Estimates for ideal, clean interfaces

Q: What does ML-r2SCAN+rVV10 give for Pm-3m LuPd(100) on I41/amd Sn(101)?
A: The ideal work of separation is 2.56 J/m2.